# Approximate values from a learned model for real and hypothetical materials

Crystal  Space group  System  Functional  Remark  Result
La3YAg4 intermetallic  P4/mmm  -  ML-r2SCAN meta-GGA  -  G 19.3 GPa
AlTl3Si2Te6  P-31c  -  ML-r2SCAN+rVV10  -  mh* 0.47 m₀
wurtzite-stannite CdCu2SiS4  -  Fe-for-Cu substitution  ML-r2SCAN with HSE06 band edges  further charges may be stable  (+1/0) defect level above the top of the valence band 1.41 eV
In2Mg6S9  P-31m  -  ML-r2SCAN+rVV10  -  G 42.3 GPa
CaGaMnSi (calcium gallium manganese silicide)  P-3m1  -  ML-DFT (PBEsol)  -  predicted Eg 0.00 eV
Bi3YO6  Ia-3  -  ML-HSE06 hybrid DFT  -  predicted Eg 3.41 eV
SrMg2Au2  I4/mmm  -  ML-DFT (PBEsol)  -  electrical resistivity at 300 K 13.0 μΩ-cm
a-Si0.7Ti0.3O1.69N0.21  -  -  ML-r2SCAN+rVV10  a learned potential made the glass  density 2.70 g/cc
tetragonal TaO2 (100) covered by cubic TiPtSn (110)  -  -  ML-r2SCAN+rVV10  this method failed a lab check  work of separation 2.01 J m-2
YCu2Si2  I4/mmm  -  ML-r2SCAN meta-GGA  -  electrical resistivity at 300 K 9.4 μΩ-cm
Ba2Ga3Au3S8  Cccm  temperature: 300  ML-r2SCAN+rVV10  -  directionally averaged lattice thermal conductivity κl at room temperature for a monoisotopic composition (Peierls–Boltzmann equation, r2SCAN) 0.83 W/mK
Se13H10Br2FNO  P-1  -  ML-r2SCAN+rVV10  -  mh* 4.3 m₀
CsAgTe (cesium silver telluride)  P213  -  ML-r2SCAN meta-GGA  -  high-frequency dielectric constant 5.73
Fr2CuH3 (francium copper hydride)  C2/c  -  ML-r2SCAN meta-GGA  -  predicted Eg 1.67 eV
a-SiO2-ZrO2 (molar ratio 85:15)  -  -  ML-r2SCAN+rVV10  a learned potential made the glass  density 2.59 g/cc
amorphous Ni64Ga36 alloy (ρ = 2.755 g/cm³)  -  -  ML-r2SCAN+rVV10  a learned potential made the glass  formation energy per atom (E_form) -0.08 eV atom⁻¹
AuPd2Ga3Mg8La3  F222  (021) slab  ML-RPBE  -  γ_surf 0.81 J m-2
VSi9 (vanadium silicide)  C2/m  -  ML-r2SCAN+rVV10  -  predicted Eg 0.00 eV
BaZn2C3O9  P-1  -  ML-r2SCAN meta-GGA  -  electronic contribution to the dielectric constant from r2SCAN 2.95
orthorhombic Pd2B (110)/orthorhombic AlGaN2 (100) [wurtzite (11-20)] contact  -  -  ML-r2SCAN+rVV10 with HSE06 band edges  this method failed a lab check  electron injection barrier 2.25 eV
Ca2V2O7 (calcium pyrovanadate)  C2/m  -  ML-r2SCAN meta-GGA  without LO-TO splitting  ω_max(Γ) 949 cm⁻¹
ScTiV2O6  Cm  -  ML-r2SCANh  -  high-frequency dielectric constant 6.54
Pd (palladium)  -  dilute Zr solute  ML-r2SCAN meta-GGA  -  ΔH_sol (elemental solute reference) -3.67 eV
Cu2TiGa intermetallic  Fm-3m  Cu vacancy (V_Cu) diffusion, path: the easiest  ML-r2SCAN on a learned potential's paths  -  activation energy for migration 0.64 eV